Surrogate-model predictions for real and hypothetical materials (not first-principles results):

Calculations on N on Se's site in Ag2CdSnSe4 in I-4 with ML-DD-RSH-CAM (remark: further charges may be stable) yield a trap level Et − Ev (0/−1) of 0.44 eV. With ML-HSE06 hybrid DFT, we obtain for N_O in BeZrO₃ in #167 (remark: further charges may be stable) a trap level Et − Ev (0/−1) of 2.30 eV. With ML-DD-RSH-CAM, we obtain for P on In's site in Cu2InBSe4 in I-4 (remark: further charges may be stable) a trap level Et − Ev (0/−1) of 1.92 eV. Calculations on Y vacancy in Ba3Y4O9 in P-1 with ML-r2SCAN with HSE06 band edges (remark: further charges may be stable) yield a trap level Et − Ev (0/−1) of 1.10 eV. Calculations on N_Se in Sc₂TeSe₂ in #71 with ML-r2SCAN+rVV10 with HSE06 band edges (remark: further charges may be stable) yield a trap level Et − Ev (0/−1) of 0.00 eV. Calculations on P on O's site in Ba8Al10O5(BO3)12 in P-1 with ML-r2SCAN with HSE06 band edges (remark: further charges may be stable) yield a trap level Et − Ev (0/−1) of 3.49 eV. Calculations on V_Mn in Ba₂MnS₃ in #63 with ML-r2SCAN with HSE06 band edges (remark: further charges may be stable) yield a trap level Et − Ev (0/−1) of 0.94 eV. With ML-r2SCAN with HSE06 band edges, we obtain for Mg_Sr in K₂SrNb₆F₁₈ in #148 (remark: further charges may be stable) a trap level Et − Ev (0/−1) of 2.80 eV. With ML-HSE06 hybrid DFT, we obtain for N_Te in Cu₃NbTe₄ in #215 (remark: further charges may be stable) a trap level Et − Ev (0/−1) of 0.14 eV. With ML-HSE06 hybrid DFT, we obtain for V_Se in Sc₂Se₃ in #14 (remark: further charges may be stable) a trap level Et − Ev (0/−1) of 1.81 eV. With ML-HSE06 hybrid DFT, we obtain for C_P in B₆P in #64 (remark: further charges may be stable) a trap level Et − Ev (0/−1) of 0.48 eV. With ML-HSE06 hybrid DFT, we obtain for C_O in CaH₂P₂O₇ in #15 (remark: further charges may be stable) a trap level Et − Ev (0/−1) of 3.30 eV. Calculations on Zr vacancy in ZrSnWO7 in C2/m with ML-HSE06 hybrid DFT (remark: further charges may be stable) yield a trap level Et − Ev (0/−1) of 1.61 eV. Calculations on N_S in Bi₂S₂Se in #166 with ML-r2SCAN+rVV10 with HSE06 band edges (remark: further charges may be stable) yield a trap level Et − Ev (0/−1) of 0.12 eV. Calculations on C_O in Li₈PbO₆ in #148 with ML-HSE06 hybrid DFT (remark: further charges may be stable) yield a trap level Et − Ev (0/−1) of 3.22 eV. Calculations on Ge_P in BaAgInP₂ in #12 with ML-r2SCAN+rVV10 with HSE06 band edges (remark: further charges may be stable) yield a trap level Et − Ev (0/−1) of 0.06 eV.